# Approximate values from a learned model for materials that may not exist (not simulated directly)

compound  symmetry  system  functional  remark  transition level above valence band (0/-1) [eV]
MgSiO3  R-3  N on O's site  ML-r²SCAN with HSE06 band edges  further charges may be stable  3.32
orthorhombic CaAl₂Se₄  Fddd, #70  Ca antisite on the Al site (CaAl)  ML-r²SCAN with HSE06 band edges  further charges may be stable  0.88
monoclinic YAl₃Se₆  P2₁/m, #11  P on the Se site (PSe)  ML-hybrid DFT (HSE06)  further charges may be stable  0.36
cubic Si  Fd3̄m, #227  substitutional Al (AlSi)  ML-r²SCAN with HSE06 band edges  further charges may be stable  0.05
monoclinic Tm₂Si₂O₇  C2/m, #12  O monovacancy (VO)  ML-DD-RSH-CAM  further charges may be stable; 4f levels left out  7.92
orthorhombic MgSeO₃  Pnma, #62  N on the O site (NO)  ML-hybrid DFT (HSE06)  further charges may be stable  2.11
tetragonal Ga₃AlP₄  I4̄2m, #121  Ti on the Ga site (TiGa)  ML-hybrid DFT (HSE06)  further charges may be stable  1.78
orthorhombic CoGeSe  Pbca, #61  N on the Se site (NSe)  ML-r²SCAN with HSE06 band edges  further charges may be stable  0.28